# Learned estimates of DFT results for possibly hypothetical materials (not first-principles results)

We ran ML-DFT (r2SCAN) on the neutral point defect V(O) in Sr2As2O5 (Pnma) and found that its change in total supercell magnetisation on introducing a vacancy is 0.00 μB.